Estimated by a model fitted to DFT

| crystal | functional | remark | work of separation [J/m²] |
|---|---|---|---|
| Mo(110) on C-ended Ti3AlC(111) (antiperovskite structure) | ML-predicted r2SCAN+rVV10 | this method has passed no lab check, and failed one on pairs that react | 5.39 |
| TiRu(110) with a Mo<sub>2</sub>B(101) overlayer | ML-predicted r2SCAN+rVV10 | - | 5.05 |
| Fm-3m Ag(111) on P63mc CdS(0001)B | ML-predicted r2SCAN+rVV10 | this method failed a lab check: work of separation | 1.09 |
| Ca<sub>3</sub>SiO(110) with a RbTmO<sub>2</sub>(0001) overlayer | ML-predicted r2SCAN+rVV10 | - | 0.38 |
| YB<sub>12</sub>(110) with a Nb<sub>2</sub>AlC(0001) overlayer | ML-predicted r2SCAN+rVV10 | - | 5.19 |
| SrSnO<sub>3</sub>(001) (orthorhombic perovskite type) with a Sc(0001) overlayer | ML-predicted r2SCAN+rVV10 | this method failed a lab check: a work of adhesion's change between two substrates | 5.17 |
| ZnTe(110) with a SnSe(100) [Pnma] overlayer | ML-predicted r2SCAN+rVV10 | - | 0.26 |
| WC-terminated W<sub>2</sub>C(110) (ζ-Fe2N type) with a CuZn(110) overlayer | ML-predicted r2SCAN+rVV10 | this method has passed no lab check, and failed one on pairs that react | 3.2 |
| MgAu(100) with an YbPd(111) overlayer | ML-predicted r2SCAN+rVV10 | - | 2.61 |
| Mo-terminated Mo<sub>3</sub>Si(001) (A15 type) with an Au(001) overlayer | ML-predicted r2SCAN+rVV10 | this method has passed no lab check, and failed one on pairs that react | 3.23 |
| AlB<sub>2</sub>(10-12) with an InTe(110) overlayer | ML-predicted r2SCAN+rVV10 | - | 1.08 |
| Fd-3m LaRh2(100) on P4/nmm WO3(001) | ML-predicted r2SCAN+rVV10 | this method failed a lab check: work of separation | 2.64 |
| HfSe<sub>3</sub>(001) with a TiIr<sub>3</sub>(100) overlayer | ML-predicted r2SCAN+rVV10 | this method failed a lab check: work of separation | 2.24 |
| SrCN<sub>2</sub>(01-12) with a Be(0001) overlayer | ML-predicted r2SCAN+rVV10 | this method failed a lab check: work of separation | 0.82 |
| TiSi<sub>2</sub>(001) (C54 structure) with a Zn(0001) overlayer | ML-predicted r2SCAN+rVV10 | this method has passed no lab check, and failed one on pairs that react | 1.88 |
| KErTe<sub>2</sub>(10-14) with a MnPt(110) overlayer | ML-predicted r2SCAN+rVV10 | this method failed a lab check: work of separation | 1.32 |
| Ca<sub>2</sub>Ge(001) with a TiRu(110) overlayer | ML-predicted r2SCAN+rVV10 | this method failed a lab check: work of separation | 2.04 |
| Pd<sub>16</sub>S<sub>7</sub>(110) with a Nb<sub>3</sub>Ge(110) overlayer | ML-predicted r2SCAN+rVV10 | - | 4.53 |
| I-42d CuPN2(110) on R-3 SbI3(0001) | ML-predicted r2SCAN+rVV10 | - | 0.44 |
| Y(0001) on PdSi(011) (MnP structure) | ML-predicted r2SCAN+rVV10 | this method has passed no lab check, and failed one on pairs that react | 3.35 |
| InGaO<sub>3</sub>(0001) with a BAs(111)A overlayer | ML-predicted r2SCAN+rVV10 | - | 2.28 |
| B-terminated TaB<sub>2</sub>(0001) (aluminium diboride type) with a K(110) overlayer | ML-predicted r2SCAN+rVV10 | this method has passed no lab check, and failed one on pairs that react | 1.44 |
| LaCuOSe(100) with a TaB<sub>2</sub>(10-11) overlayer | ML-predicted r2SCAN+rVV10 | this method failed a lab check: work of separation | 1.28 |
| Fm-3m PaN(111) on C2/c ZnSiO3(100) | ML-predicted r2SCAN+rVV10 | this method failed a lab check: work of separation | 2.4 |